Estimated by a model fitted to DFT

ML-predicted HSE06 predicts that fluorine replacing a carbon atom paired with a tellurium atom occupying a silicon site in 4H-SiC (remark: shallow levels aren't counted) has a +2/+1 level relative to the VBM of 1.57 eV.
ML-predicted HSE06 predicts that Ca on Hf's site next to Ca on Hf's site in monoclinic HfO2 (remark: shallow levels aren't counted) has a 0/-1 ionization level above the VBM of 1.07 eV.
estimated HSE06 predicts that Ga on O's site next to Mg on Ga's site in β-Ga2O3 (remark: shallow levels aren't counted) has a ε(+2/0) referenced to the valence band edge of 3.03 eV.
ML-estimated HSE06 predicts that a nearest-neighbor pair of a missing Si atom and substitutional Ca on the Zr sublattice in zircon, ZrSiO4 (remark: shallow levels aren't counted) has a E(0/-2) − E_VBM of 1.48 eV.
ML-HSE06 gives a nearest-neighbor pair of interstitial F and Ba on the Zr site in monoclinic ZrO2 (remark: shallow levels aren't counted) a thermodynamic charge transition level (-1/-3) from the valence band of 2.28 eV.
surrogate HSE06 gives Sc substituting for In in the first coordination shell of an empty In lattice site in bixbyite In2O3 (space group Ia-3) (remark: shallow levels aren't counted) a E(0/-3) − E_VBM of 2.13 eV.
ML-predicted HSE06 gives the first-neighbour pair formed by one Li atom in an interstitial position and interstitial Mn in alpha-Al2O3 (remark: shallow levels aren't counted) a +2/+1 ionization level above the VBM of 4.97 eV.
ML-HSE06 gives Cu on Ga's site next to interstitial Co in wurtzite GaN (remark: shallow levels aren't counted) a location of ε(+2/+1) above the valence band edge of 0.17 eV.
ML-predicted HSE06 predicts that a single Cl atom replacing N paired with Y substituting for B at nearest-neighbour distance in c-BN (remark: shallow levels aren't counted) has an energy of the +2/+1 transition above the valence band top of 4.66 eV.
ML-estimated HSE06 predicts that an extra, interstitial Na atom beside O on the Si site in alpha-quartz SiO2 (space group P3221) (remark: shallow levels aren't counted) has a thermodynamic charge transition level (+1/0) from the valence band of 3.22 eV.
ML-HSE06 predicts that Ge on the C sublattice immediately neighbouring the Zn-on-C substitution in diamond (C) (remark: shallow levels aren't counted) has a transition level above valence band (0/-1) of 3.87 eV.
ML-estimated HSE06 predicts that the C_i-Cu_i complex in silicon (remark: shallow levels aren't counted) has a transition level above valence band (0/-1) of 0.8 eV.